These calculated values have been blurred a little, so none is exact

wurtzite GaN, C on N's site next to In on Ga's site / approximate HSE06 / binding energy (positive if they attract) (C_N(0) + In_Ga(0) → C_N–In_Ga(0)) 0.37 eV